Compound, Symmetry, Method, Electron effective mass in the ab plane [m₀]
LiNSeO6, R3, ML-DFT-r2SCAN, 2.1
IrCoFrF6, P-31c, ML-r2SCAN+U, 18
Na2InIO6, R3, ML-DFT-r2SCAN, 0.4
NdK3Ge2O7, P63/mcm, ML-DFT-r2SCAN, 0.5
Cr3Ag8O12Br2, P63/m, ML-DFT-r2SCAN, 6
TiMnF6, R-3, ML-r2SCAN+U, 26
MgIn2Se4, I-42m, ML-r2SCAN+rVV10, 0.17
V2MnAg2BaO8, P-3, ML-DFT-r2SCAN, 3
NbSb3P6O24, R3, ML-DFT-r2SCAN, 1.8
K2GeW3O12, R-3m, ML-DFT-r2SCAN, 2.2
Y3Zn2Sb3O14, P-3m1, ML-DFT-r2SCAN, 0.4
CrAuSe2, R-3m, ML-DFT-r2SCAN, 0.7
Ba2CaF6, P-3m1, ML-r2SCAN+U, 0.7
Bi5CuBa8, I-4, ML-r2SCAN+rVV10, 3
Rb3Nb3O12In2, P31m, ML-DFT-r2SCAN, 0.9
Pb4Nb2O9, P-3c1, ML-r2SCAN+U, 1.4
Ca2Cs3SbO6, P3112, ML-DFT-r2SCAN, 0.5
Ca3TeS2, P-3m1, ML-DFT-r2SCAN, 0.4
CuFeNa3H6, R-3m, ML-DFT-r2SCAN, 1.3
AsMoF6, R-3, ML-r2SCAN+U, 1.8
ZrY3Ag3Te8, R-3m, ML-DFT-r2SCAN, 0.6
MnNa2GeSe4, I-42m, ML-DFT-r2SCAN, 0.7
MgRbNaSe2, P3m1, ML-DFT-r2SCAN, 0.23
RhAg2TlF6, R-3, ML-DFT-r2SCAN, 1.0
Fe2CeBa2O6, R-3m, ML-r2SCAN+U, 19
Rh3LiCs2Br12, R-3m, ML-DFT-r2SCAN, 1.9
TaTi2FeO8, P-31m, ML-r2SCAN+U, 8
Fr3La(SbO4)2, P-3m1, ML-DFT-r2SCAN, 0.4
BaTiF6, R-3, ML-DFT-r2SCAN, 23
Cu3(SbO4)F3, R3, ML-DFT-r2SCAN, 2.8
RhAlO3, R-3, ML-DFT-r2SCAN, 2.2
MgZn2Cd2Se5, I-4m2, ML-r2SCAN+rVV10, 0.14